Estimates, from a fitted model

ML-estimated band-gap energy [electron-volts]
SiS0.56Se1.44 | 2.34
InP0.91Sb0.09 | 1.14
Na3WF6 (Fm-3m) | 3.64
CaLi2SnS4 | 2.99
Sr3Ta2ZnO9 | 4.47
InP0.76Sb0.24 | 0.90
TlTaN2 (R-3m) | 1.23
KH3S2O6 | 6.60
ZrSO5 | 5.24
AgLa(SO4)2 | 5.56
CsS2 | 2.59
TaAg3S4 | 2.61
K3Zr2Ag3S7 | 2.08
LiBaAs | 1.31
CeGa3S6 | 2.27
CsLuSiS4 | 3.72
Sr2.9Eu0.1Ti2O5F4 | 3.38
Hg2GeMoO7 | 3.17
TiH8N3.98Y0.02Cl2 | 3.46
Na2HgI4 | 2.84
Be0.08Zn0.92S | 3.76
PdS3 | 1.39
Cs3Nd0.9La0.1Br6 | 5.05
Ge2O3 (Im-3m) | 3.52
GdEr3S6 | 2.09
Sb4Cl2O13 | 3.92
Yb2GeO5 | 4.35
CBr3ClO6 | 3.18
LiCdAs (F-43m) | 0.62
Cs0.9Li0.1NiI3 | 1.45
K2Cd(TeO3)2 | 4.00
Rb2Hg3I8 | 2.53